A fitted model's guesses for real and hypothetical materials.

Crystal  Functional  Remark  Mean number of nearest neighbours around a cation
a-Si25.7B3.8Ge2.7Al2.1O65.7  ML-r²SCAN+rVV10  a learned potential made the glass  3.88
amorphous Hf40Al31Ti21Ge8 oxide  ML-r²SCAN+rVV10  a learned potential made the glass  5.56
a-In17Sn15.9W2.5O64.7  ML-r²SCAN+rVV10  a learned potential made the glass  5.76
a-La23.4Ga10.9Si4.7O60.9  ML-r²SCAN+rVV10  a learned potential made the glass  5.82
a-Sc20.6Ti16.2O63.2  ML-r²SCAN+rVV10  a learned potential made the glass  5.91
a-Nb16Ge14.7O69.3  ML-r²SCAN+rVV10  a learned potential made the glass  4.81
amorphous Ti67Fe33 oxynitride with 82% N  ML-r²SCAN+rVV10  a learned potential made the glass  5.10
a-Zn39.5Si7O53.5  ML-r²SCAN+rVV10  a learned potential made the glass  4.12
a-Si20B9.4Mg8.3O62.3  ML-r²SCAN+rVV10  a learned potential made the glass  3.90
a-Al26.2Zr9.9Lu1.9O62  ML-r²SCAN+rVV10  a learned potential made the glass  5.16
amorphous Ni58Ta42 oxide  ML-r²SCAN+rVV10  a learned potential made the glass  5.29
a-Si20.2Hf11.1Al2.4O66.3  ML-r²SCAN+rVV10  a learned potential made the glass  4.60